{"formula": "ErYO3(100) slab", "sg": "Pnma", "case": "from the bulk band edges", "xc": "ML-r2SCAN meta-GGA", "remark": "4f levels left out", "E_vac − E_CBM [eV]": 0.76}
{"formula": "NdBSe3", "sg": "Pna2_1", "xc": "ML-r2SCAN meta-GGA", "ionic permittivity": 7.4}
{"formula": "amorphous Zn45In29Sn26 oxide", "xc": "ML-r²SCAN with HSE06's shift", "remark": "a learned potential made the glass; this method failed a lab check", "n(633 nm)": 2.106}
{"formula": "MgBe2TeO6", "sg": "C2/c", "case": "at 300 K", "xc": "ML-r2SCAN meta-GGA", "heat-capacity-weighted anharmonic linewidth-to-frequency ratio in percent": 1.06}
{"formula": "ordered Ba0.5Ca0.5FeCoGe2", "sg": "I-4m2", "xc": "ML-r2SCAN meta-GGA", "reflectivity at 633 nm [%]": 46.8}
{"formula": "MnCuZnGa", "sg": "Pmmm", "case": "Vac_{Ga}^{0}, Ga-rich", "xc": "ML-r2SCAN meta-GGA", "formation energy before geometry optimization [eV]": 1.60}
{"formula": "ZrTaV4O12", "sg": "P3", "xc": "ML-r²SCAN+U", "conduction-band density-of-states effective mass [m_0]": 5.8}
{"formula": "Ca5Y3Sc2In5S15", "sg": "C2/m", "xc": "ML-r2SCAN meta-GGA", "predicted slope of E_g versus the natural logarithm of volume [eV]": 5.37}
{"formula": "LaIrPdGe2", "sg": "I-4m2", "xc": "ML-r2SCAN meta-GGA", "imaginary part of the interband dielectric function at 1 eV": 29.2}
{"formula": "SrPt5Pd2", "sg": "Immm", "xc": "ML-r2SCAN meta-GGA", "predicted E_g (with SOC) [eV]": 0.00}
{"formula": "Sn3N4", "sg": "P31c", "xc": "ML-r2SCAN meta-GGA", "hole density-of-states effective mass [m_0]": 5.8}
{"formula": "BaZnIn2Fe", "sg": "I4mm", "xc": "ML-r2SCAN meta-GGA", "elastic constant C33 [GPa]": 74}